Calculated results with some random noise added

approximate HSE06 gives interstitial molybdenum (Mo_i) diffusion in BN [F-43m, No. 216] (zinc-blende, q = +2) a 3D migration barrier of 1.21 eV.

approximate r2SCAN predicts that the germanium–vacancy pair moving on the aluminum sublattice in AlN (q = -2) has a migration energy for two-dimensional diffusion in the (0 0 1) plane of 2.6 eV.

approximate r2SCAN gives interstitial tin (Sn_i) diffusion in AlLaO3 [R-3c, No. 167] (rhombohedral, q = 0) (remark: r2SCAN's barrier changed by -0.60 eV from the smaller supercell to the larger, so it may not be converged in the cell's size) a 3D migration barrier of 1.59 eV.

approximate r2SCAN gives interstitial tantalum (Ta_i) diffusion in Ga2O3 [C2/m, No. 12] (β-phase, q = +3) (remark: In r2SCAN a form with the displaced host atom further from the guest, or the host further rearranged, lies up to 0.5 eV below the lowest compact form) a barrier to migration in the [0 0 1] direction of 1.08 eV.

approximate HSE06 predicts that interstitial platinum (Pt_i) diffusion in MgO (q = +2) has a 3D migration barrier of 0.66 eV.

approximate r2SCAN gives interstitial carbon (C_i) diffusion in W a 3D migration barrier of 1.55 eV.

approximate r2SCAN predicts that the sulfur–vacancy pair moving on the oxygen sublattice in O2Ti [P4_2/mnm, No. 136] (rutile, q = +2) has a migration energy for two-dimensional diffusion in the (0 0 1) plane of 1.81 eV.

approximate r2SCAN predicts that interstitial phosphorus (P_i) diffusion in CdTe (q = -1) (remark: In r2SCAN, at the highest saddle, a mostly filled level lies 0.28 eV above the host's conduction edge, so with that method's gap the defect may not hold this charge there) has a 3D migration barrier of 1.03 eV.

approximate r2SCAN predicts that the chlorine–vacancy pair moving on the oxygen sublattice in In2O3 [Ia-3, No. 206] (bixbyite, q = +3) has a 3D migration barrier of 2.39 eV.

approximate r2SCAN predicts that the titanium–vacancy pair moving on the germanium sublattice in GeO2 [P4_2/mnm, No. 136] (rutile, q = -4) has a barrier to migration in the [0 0 1] direction of 3.34 eV.

approximate r2SCAN predicts that interstitial helium (He_i) diffusion in Al2O3 [R-3c, No. 167] (corundum, q = 0) has a 3D migration barrier of 2.84 eV.